ML estimates for known or invented materials (not first-principles results).

Calculations on NiWN₂ in P6₃/mmc with ML-hybrid DFT (HSE06) yield a predicted energy gap of 0.70 eV.

With ML-DFT (r2SCAN), we obtain for MgMn₈Co₁₅Sn₈ in Ama2 a K_0 of 148 GPa.

Calculations on ScGa₃Sb₄ in Cm with ML-DFT (r2SCAN) yield a static k value of 15.7.

Calculations on P63/mmc ScTe(10-11) on I4/mcm CuAl2(101) with ML-r2SCAN+rVV10 (remark: this method failed a lab check) yield a work of separation of 1.74 J/m2.

With ML-r2SCAN+U, we obtain for TiMn₄CdPb₆O₁₈ in P-3m1 an effective mass of electrons of 1.30 mₑ.

With ML-hybrid DFT (HSE06), we obtain for Ca₇Bi₂As₂Pd₄O₂₁ in Ibca a predicted energy gap of 1.72 eV.

With ML-DFT (r2SCAN), we obtain for the (20-23) face of Zn₂In₃ in P6₃/mmc a WF of 4.04 eV.

Calculations on Y₅Pt₄Ga in P4/mmm with ML-DFT (r2SCAN) yield a rigidity modulus of 36.3 GPa.